ML estimates for real and hypothetical materials (not calculations)

YAg5Te4 (P2/c) was studied in ML-r2SCAN meta-GGA, where its high-frequency dielectric constant ε∞ (r2SCAN) equals 11.6. Within ML-HSE06 hybrid DFT, Li10Cu3Ni5Mo2O20 (C2/m) is found to have an enthalpy of formation of -1.64 eV/atom. Within an ML model of a learned potential, amorphous Si10Ge10Se52Te28 is found to have a density (d) of 4.25 g cm⁻³. Mg2Co2I (P63/mmc) was studied in ML-r2SCAN meta-GGA, where its plasma frequency equals 3.09 eV.